Formula	Functional	Remark	Work of separation per unit area [J/m2]
Pm-3m HoRh(110) on Fdd2 Ba3P4(010)	ML-r²SCAN+rVV10	this method failed a lab check	1.45